# Estimates from a network trained on simulations for known or invented materials

Calculations on the interface of LaIn0.75Sc0.25O3 with KTaO3 on a (001) La0.5Y0.5Al0.5Lu0.5O3 substrate with an ML model of a dielectric-dependent hybrid + SOC (remark: this method failed a lab check) yield a conduction band offset of KTaO3 with respect to LaSc0.25In0.75O3 of -2.08 eV.
Calculations on Pd3Sn14Ni3Sc6 (space group I4mm) with ML-r2SCAN meta-GGA yield a plasma frequency of 3.15 eV.
Calculations on CaHf2Ti2Ag7F24 (space group R-3) with ML-r2SCAN+U yield a conduction-band effective mass of 6.3 mₑ.
Calculations on Zn2Ir2W (space group Cmmm) with ML-r2SCAN meta-GGA yield a plasma frequency of 6.28 eV.